Properties predicted by machine learning for real and hypothetical materials

With ML-GGA-PBEsol, we obtain for Cu7Ga2O19Pt6 (space group C2/m) a largest atomic magnetic moment of 0.368 Bohr magnetons.
Calculations on Ca2ClO4Sb (space group Pbcm) with ML-r²SCAN yield a vibrational free energy at 50 K of 57.7 meV atom⁻¹.
Calculations on Al72La23Rh (space group P-6m2) with ML-r²SCAN yield an imaginary part of the interband dielectric function at 5 eV of 7.07.
With ML-r²SCAN, we obtain for La3AgSiS7 (space group P63) a phonon cut-off frequency ν_max of 549 1/cm.
Calculations on Hf2OsTc (space group Fm-3m) with ML-GGA-PBEsol yield a Young's modulus of 274 GPa.
Calculations on SiTi2 (space group Pnma) with ML-r²SCAN yield a Poisson's ratio of 0.257.
Calculations on IrAuIn4 (space group P4/mmm) with ML-r²SCAN yield a DOS at E_F of 0.421 per eV per atom.
With ML-r2SCAN+rVV10 and r2SCAN, we obtain for La3AgGeSe7 (space group P63) a maximum polar LO phonon wavenumber of 303 1/cm.
Calculations on La4MgS7 (space group Cm) with ML-r²SCAN yield a frequency of the most intense IR-active phonon of 174 1/cm.
With ML-r2SCAN with HSE06 band edges, we obtain for an aluminum substitutional on magnesium in ordered Mg0.5Cd0.25Zn0.25S (space group I-42m) (remark: further charges may be stable) a (+/0) level's depth below the conduction band minimum of 0.02 eV.
Calculations on an orthorhombic SrSnO3(010)/cubic GaP(110) junction with ML-r2SCAN+rVV10 yield a minimum distance across the interface d_min of 1.89 Å.
With ML-r²SCAN, we obtain for LaMg6Nb3Sn4Ti3 (space group P4/m) a resistivity scaling figure of merit ρλ for the best axis of 28.4 ×10⁻¹⁶ Ω m².
Calculations on Fe3IrLa2 (space group R-3m) with ML-r²SCAN yield an ω_p,min of 2.65 eV.
Calculations on Cl3Fr2Li (space group Pnma) with ML-r2SCAN+rVV10 and r2SCAN yield a frequency of the most intense IR-active phonon of 329 1/cm.
Calculations on AsGa3La2Pt4 (space group P-4m2) with ML-r²SCAN yield an imaginary part of the interband dielectric function at 0.5 eV of 71.
Calculations on CrGeHf (space group P-62m) with ML-r²SCAN yield a magnetization of 0.532 T.
Calculations on Be3CuMn2 (space group P-3m1) with ML-r²SCAN yield an electronic DOS g(E_F) of 0.312 per eV per atom.
With ML-r²SCAN, we obtain for Mn2O4Zr (space group Imma) a spacing between the uppermost valence band and the next one of like spin of 0.094 eV.
Calculations on Ba2MoO4 (space group Pbca) with ML-r2SCAN+U yield a Θ_D of 357 K.
Calculations on BaS3Zn2 (space group P2221) with ML-r²SCAN yield a mass per unit volume of 4.31 g/cc.
With ML-HSE06, we obtain for Pb8PdRb7 (space group Pa-3) an estimated lowest direct bandgap of 0.75 eV.
With ML-r²SCAN, we obtain for Pd5CuAl3 (space group P42/m) an average volume per atom of 14.1 Å³/atom.
Calculations on Mg7FeO8 (space group Fm-3m) with ML-r2SCAN+U yield a mass per unit volume of 3.88 g/cc.
Calculations on AgCoSe2 (space group C2/c) with ML-r2SCAN+rVV10 yield a universal elastic anisotropy index of 3.2.